Values estimated by a neural network (not first-principles results).

formula; symmetry; case; functional; result
Na2Li8O5; Fd-3m; at 300 K; ML-r²SCAN; κL (isotopically pure) 5.3 W m-1 K-1
ZnInGeN3; Pna21; -; ML-r²SCAN; Tr(κL)/3 of the isotopically pure material at room temperature (BTE, r2SCAN functional) 43 W m-1 K-1
Pr2Nb4I10Br7; C2/c; -; ML-r2SCAN+rVV10; Tr(κL)/3 of the isotopically pure material at room temperature (BTE, r2SCAN functional) 0.76 W m-1 K-1
RbDySe2; R-3m; temperature: 300; ML-r2SCAN+rVV10; Tr(κL)/3 of the isotopically pure material at room temperature (BTE, r2SCAN functional) 3.6 W m-1 K-1